ML estimates for known or invented materials (not calculations):

When praseodymium cobaltite (PrCoO3) (space group Pnma) is calculated with ML-r2SCAN+U, the F_vib(600 K) is -51 meV/atom. We ran ML-r²SCAN on Ba2Ir2In3Sn (space group Cm) and found that its F_vib(600 K) is -235 meV/atom. When BiIrSe (space group P213) is calculated with ML-r²SCAN, the F_vib(600 K) is -171 meV/atom. We ran ML-r²SCAN on Ti3V4N8 (space group Pmn2_1) and found that its F_vib(600 K) is -6 meV/atom. We ran ML-r²SCAN on Li3Sr2TaN4 (space group Pnnm) and found that its F_vib(600 K) is -57 meV/atom. We ran ML-r2SCAN+rVV10 on BaY2Se4 (space group P-1) and found that its F_vib(600 K) is -197 meV/atom. When Zn(BrO3)2 (space group Pa-3) is calculated with ML-r²SCAN, the F_vib(600 K) is -64 meV/atom. We ran ML-r²SCAN on CuSnSi2O7 (space group Cmmm) and found that its F_vib(600 K) is -3 meV/atom. We ran ML-r²SCAN on BaY2AsP3O2 (space group Pm) and found that its F_vib(600 K) is -116 meV/atom. We ran ML-r²SCAN on CuMnCr4Se8 (space group F-43m) and found that its F_vib(600 K) is -150 meV/atom. We ran ML-r²SCAN on Na3Ca4La4AgF24 (space group P4_2nm) and found that its F_vib(600 K) is -116 meV/atom. We ran ML-r²SCAN on Y6BiO12 (space group R-3) and found that its F_vib(600 K) is -66 meV/atom.